Calculated results with some random noise added

Crystal & Space group & Case & Functional & Remark & Result \\
\hline
4H-SiC & - & substitutional nitrogen on the carbon sublattice next to an O_i interstitial & approximate HSE06 & - & binding energy (positive if they attract) (Fermi level at the valence band's top) -0.15 eV \\
β-Si3N4 & - & B on Si's site next to B on Si's site & approximate HSE06 & - & defect-pair binding energy for B_Si(-1) + B_Si(-1) → B_Si–B_Si(-2) -1.07 eV \\
wurtzite ZnO & - & complex of a S atom occupying an O site and a H atom at an interstitial site & approximate HSE06 & - & complex binding energy for total charge +1 0.17 eV \\
monoclinic ZrO2 & - & Ge on the Zr sublattice with the O_i defect as its nearest neighbour & approximate HSE06 & - & fixed-charge binding energy (q = -2) 0.6 eV \\
bulk hexagonal BN & - & complex of a N_B substitution and a vacancy on the B site & approximate HSE06 & N_B–v_B(+3) can rearrange into a lower defect; a lower state of N_B–v_B(+3) may be missing; N_B–v_B(+3) may not be converged; N_B(+2) may not be converged; v_B can rearrange into a lower defect & binding energy of the complex formed via N_B(+2) + v_B(0) + h⁺ → N_B–v_B(+3) 3.42 eV \\
zinc-blende SiGe & F-43m & vacancy of Ge next to interstitial O, an ordered alloy & approximate HSE06 & v_Ge–O_i(-2) can rearrange into a lower defect; the host may rearrange around v_Ge–O_i(-2); v_Ge–O_i can rearrange into a lower defect; v_Ge(-3) can rearrange into a lower defect & binding energy at E_F = the conduction band's bottom 2.62 eV \\
zinc-blende InP & - & S_P-Si_In pair & approximate HSE06 & - & fixed-charge binding energy for S_P(+1) + Si_In(+1) + e⁻ → S_P–Si_In(+1) -0.8 eV \\
wurtzite AlN & - & Mg_Al substitution paired with a Sc atom occupying an Al site & approximate HSE06 & - & binding energy of the complex formed via Mg_Al(-1) + Sc_Al(0) → Mg_Al–Sc_Al(-1) 0.59 eV \\